## Mn4H15C6O5F10 (space group P21/c, #14)
ML-r²SCAN and r²SCAN+rVV10 results
electronic dielectric constant: 2.36